Estimates for ideal, clean interfaces

{"formula": "TaMoN (001)/VTc (110)", "xc": "estimated r²SCAN+rVV10", "work of separation per unit area [J/m^2]": 3.1}
{"formula": "P4/mmm PdHg(101) on F-43m InSb(100)", "xc": "estimated r²SCAN+rVV10", "remark": "this method failed a lab check: work of separation", "work of separation per unit area [J/m^2]": 1.1}
{"formula": "Pm-3m LaB6(111) on P4/mmm TiAl(101)", "xc": "estimated r²SCAN+rVV10", "work of separation per unit area [J/m^2]": 3.7}
{"formula": "Ag₂SO₄ (111)/hexagonal Si₃N₄ (112̄0)", "xc": "estimated r²SCAN+rVV10", "work of separation per unit area [J/m^2]": 1.4}